crystal  space group  case  method  remark  result
melt-quenched amorphous S₇₆Ge₁₂As₁₂  -  -  ML-r2SCAN+D3  a learned potential made the glass  estimated bandgap without tail states 2.35 eV
NaLiTi2O5  P21  -  ML-DFT-r2SCAN  -  electron effective mass m* 2.54 m0
Mg(0001) on Al2O3(100) (β-gallia structure)  -  -  ML-r2SCAN+rVV10  this method failed a lab check  interfacial work of separation 0.29 J/m^2
Sr2Mg5Bi3N2  I4/mmm  -  ML-DFT-r2SCAN  -  free-carrier plasma frequency 2.55 eV
La8Mg4CrFe7  P4mm  (001) surface  ML-DFT-r2SCAN  -  workfunction 2.88 eV
NaYCa2F8  I422  -  ML-DFT-r2SCAN  -  electron effective mass m* 0.70 m0
C6 Gd3 N2 Sc3 V2(10-14) surface  R-3m  -  ML-DFT-r2SCAN  -  workfunction 3.08 eV
F1 Mn1 P1 Ra1  P4/nmm  -  ML-DFT-HSE06  -  ε∞ 5.88
crystalline Zr₃ScC₄ in contact with a-HfSiO₄, interfacial oxygen 4.5 nm⁻²  -  -  ML-DFT-r2SCAN  a learned potential made the glass  unrelaxed W_sep 2.17 J/m^2
Ag3 Au4 B9 Ce4 La12  Cmmm  -  ML-r2SCAN+rVV10  -  free-carrier plasma frequency 1.90 eV
Fm-3m MgO(100) on P41212 TeO2(101)  -  -  ML-r2SCAN+rVV10 with HSE06 band edges  -  valence band offset of MgO with respect to TeO₂ 0.47 eV
melt-quenched amorphous Te₃₁S₂₉As₂₈Se₁₂  -  -  an ML model of a learned potential  -  mass density (ρ) 4.30 g/cm3